1. MoS3 (P21/c), (10-2) surface, from the bulk band edges: ML-hybrid DFT (HSE06) E_vac − E_VBM 5.4 eV
2. amorphous Sb18Se58S24: ML-hybrid DFT (HSE06) (remark: a learned potential made the glass) predicted gap without tail states 1.7 eV
3. (71-1) Sc4HfO8 surface (C2/m), from the bulk band edges: ML-hybrid DFT (HSE06) E_vac − E_VBM 7.7 eV
4. AgBaSbSe3 (P3m1): ML-r²SCAN+rVV10 modulus of elasticity in shear 17 GPa
5. PbSe(111) (Fm-3m)/Si(110) (Fd-3m) interface, fit 3: ML-r²SCAN+rVV10 (remark: this method failed a lab check) W_sep 0.9 J/m²
6. (110) CdY2Se4 surface (Fd-3m), from the bulk band edges: ML-DFT (r2SCAN) E_vac − E_VBM 5.9 eV
7. Rb3BaH6PdRh (F-43m), temperature: 300: ML-DFT (r2SCAN) isotopically pure average lattice thermal conductivity at 300 K (r2SCAN, BTE) 1.2 W/mK
8. CaZnC2O6 (C2/c): ML-HSEsol formation energy per atom -2.0 eV/atom